Formula & Functional & Remark & Electron barrier from the first layer into the second [eV] \\
\hline
In$_{0.6875}$Al$_{0.3125}$As/Al$_{0.75}$Ga$_{0.25}$Sb heterostructure on In$_{0.9375}$Ga$_{0.0625}$P(001) & ML-HSE06+SOC & this method failed a lab check & 0.59 \\